Q: What does ML-r2SCAN meta-GGA give for Ir/diamond(111)?
A: The specific interfacial energy is 3.78 J/m2.

Task: estimate the ML-r2SCAN meta-GGA result for amorphous Si0.55Ti0.45OxNy (N/(N+O) = 0.45) (remark: a learned potential made the glass).
Answer: static relative permittivity 14.2

Q: What does ML-r2SCAN meta-GGA give for CaO2 (Immm) (remark: without LO-TO splitting)?
A: The ω_max(Γ) is 916 cm^-1.

Q: What does ML-r2SCAN+rVV10 with HSE06 band edges give for trigonal La2O3(0001) grown on cubic RuSi(110), fit 2?
A: The valence band offset ΔEv (positive if lower in RuSi) is -2.92 eV.